Estimated by a model fitted to DFT

Q: What does ML-estimated r2SCAN+rVV10 give for the orthorhombic BaPd(010)/orthorhombic CaTiO3(100) interface (remark: this method failed a lab check: work of separation)?
A: The work of separation W_sep is 0.85 J m⁻².

Task: estimate the ML-estimated r2SCAN+rVV10 result for P-62m Pd2Ge(11-21) on P-3m1 Ta2C(01-11).
Answer: work of separation W_sep 3.31 J m⁻²

Q: What does ML-estimated r2SCAN+rVV10 give for the trigonal Ta2C(0001)/α-Pt2Si(101) interface?
A: The work of separation W_sep is 4.21 J m⁻².

Task: estimate the ML-estimated r2SCAN+rVV10 result for the perovskite Ti3AlN(100)/tetragonal TiH2(112) interface.
Answer: work of separation W_sep 2.48 J m⁻²

Q: What does ML-estimated r2SCAN+rVV10 give for the A15 Cr3Si(110)/tetragonal MnIr(110) interface?
A: The work of separation W_sep is 5.13 J m⁻².

Task: estimate the ML-estimated r2SCAN+rVV10 result for the hexagonal Nb5N6(10-10)/TaN(10-10) (P-62m) interface.
Answer: work of separation W_sep 3.81 J m⁻²

Task: estimate the ML-estimated r2SCAN+rVV10 result for the delafossite PtCoO2(0001)/tetragonal MoO2(100) interface.
Answer: work of separation W_sep 3.42 J m⁻²

Q: What does ML-estimated r2SCAN+rVV10 give for the hexagonal Be(10-10)/cubic YB12(111) interface?
A: The work of separation W_sep is 3.92 J m⁻².